Estimates from a network trained on simulations for real and hypothetical materials (not simulated directly):

* Cs2Rb6Sn3As3H5 (Pm): ML-r2SCAN+rVV10 electron band mass 0.55 m_e
* Ce(111) in contact with VSi2(0001): ML-r2SCAN+rVV10 (remark: this method failed a lab check) work of separation W_sep 3.19 J/m2
* AgNbxSb1−xO3 (x = 0.5)/BaSnO3 interface grown on PrScO3(001): an ML model of a dielectric-dependent hybrid + spin-orbit coupling (remark: this method failed a lab check) valence band offset ΔEv (positive if lower in BaSnO3) 0.97 eV
* ML PtTe2 in contact with Pb(111): ML-r2SCAN+rVV10 with HSE06 band edges (remark: this method failed a lab check) electron Schottky barrier 0.62 eV